Estimates from a network trained on simulations (not calculations):

We ran ML-r2SCAN+rVV10 with HSE06 band edges on the Nb(110)/monoclinic tungsten trioxide-type WO₃(1̄01) interface and found that its electron Schottky barrier is -0.11 eV.
We ran ML-r2SCAN+rVV10 with HSE06 band edges on Rh(001) on K-ended KMgF3(001) (cubic perovskite structure) and found that its electron Schottky barrier is 5.71 eV.
When Pd(001) on Si3N4(10−10) (β-silicon nitride structure) is calculated with ML-r2SCAN+rVV10 with HSE06 band edges, the electron Schottky barrier is 4.00 eV.
We ran ML-r2SCAN+rVV10 with HSE06 band edges on the Pd(111)/fluorite-type CdF₂(111) interface and found that its electron Schottky barrier is 1.06 eV.